## tetragonal AuZn₂F₅ [I4/mmm]
ML-HSE06 hybrid DFT results
estimated energy gap: 2.26 eV

## ZnSTe (Te fraction 0.5)–GaAs heterointerface, (001) orientation, at the in-plane lattice constant of In₀.₂₅Al₀.₇₅As
ML-HSE06 + SOC results
remark: this method failed a lab check
conduction band lineup (GaAs measured from ZnS₀.₅Te₀.₅): -0.60 eV